Machine-learning estimates, not calculations

Interstitial Ba atoms in charge state +2 in β-Ga2O3 was studied in surrogate HSE06, where its migration enthalpy equals 1.06 eV.
Sn(i) in the +4 charge state in Y3Al5O12 (Ia-3d) (garnet) was studied in ML-estimated HSE06, where its migration barrier equals 1.67 eV.
S interstitial with charge -2 in GeO2 (rutile) was studied in ML-predicted r2SCAN, where its migration enthalpy equals 0.62 eV.
Interstitial N in the +1 charge state in AlAs (F-43m) (zinc-blende) was studied in surrogate r2SCAN, where its migration barrier equals 1.62 eV.
Within estimated r2SCAN, the +1 state of the Cu_Si–V_Si complex in 4H-SiC is found to have a migration barrier of 3.87 eV.
The -1 state of P_Ga–V_Ga pair in zinc-blende GaAs was studied in ML-predicted r2SCAN, where its migration barrier equals 2.64 eV.
Interstitially diffusing Ba, q = +2 in BAs (F-43m) (zinc-blende) was studied in ML-HSE06, where its migration barrier equals 1.77 eV.
Within ML-predicted r2SCAN, Ru migration by the interstitial mechanism in GaSb (F-43m) (zinc-blende, charge +1) is found to have a migration barrier of 0.76 eV.
The Ag interstitial carrying total charge 0 in C (diamond-cubic) was studied in ML-estimated HSE06, where its migration barrier equals 1.85 eV.
Substitutional Te on the P sublattice diffusing with a P vacancy [-2] in GaP (zinc-blende) was studied in estimated r2SCAN, where its migration barrier equals 3.16 eV.
Within ML-estimated r2SCAN, N on S moving with a neighbouring V_S in charge state -1 in ZnS (F-43m) (zinc-blende) is found to have a migration barrier of 2.57 eV.
Cu_i in the 0 charge state in ZrO2 (monoclinic) was studied in ML-HSE06, where its migration enthalpy equals 1.83 eV.
The +1 state of mobile interstitial Cu in Sc2O3 (bixbyite) was studied in ML-predicted r2SCAN, where its hopping barrier for long-range diffusion equals 0.85 eV.
The P_Ti-V_Ti pair with charge -3 in TiO2 (I41/amd) (anatase) was studied in ML-estimated r2SCAN, where its migration barrier equals 2.65 eV.
Hf atom at an interstitial site with charge +4 in bulk 2H-WSe2 was studied in surrogate HSE06, where its rate-limiting migration barrier equals 1.69 eV.
Within surrogate HSE06, Be migration by the interstitial mechanism in ZnSe (F-43m) (zinc-blende, charge +2) is found to have a rate-limiting migration barrier of 0.72 eV.
Se substituting O and migrating via a O vacancy in charge state +2 in hexagonal La2O3 was studied in surrogate HSE06, where its migration barrier equals 1.69 eV.
The Mn interstitial carrying total charge +2 in wurtzite AlN was studied in ML-predicted HSE06, where its activation energy for migration equals 1.89 eV.
I migration by the interstitial mechanism in MgO (Fm-3m) (rock-salt, charge -1) was studied in ML-estimated r2SCAN, where its energy barrier for diffusion (excluding formation) equals 1.71 eV.
The +3 state of Cr on interstitial sites in Cu2O (cuprite) was studied in ML-HSE06, where its long-range migration barrier equals 0.85 eV.
Within ML-estimated r2SCAN, S(O) diffusing via V(O) carrying total charge 0 in SnO2 (rutile) is found to have a migration energy of 2.94 eV.
The +4 state of interstitial Hf atoms in litharge-type SnO was studied in estimated HSE06, where its hopping barrier for long-range diffusion equals 1.25 eV.
Ru atom at an interstitial site [0] in InP (F-43m) (zinc-blende) was studied in ML-r2SCAN, where its migration enthalpy equals 0.98 eV.
The Bi_Ta-V_Ta pair in rock-salt TaC was studied in ML-predicted r2SCAN, where its long-range migration barrier equals 4.88 eV.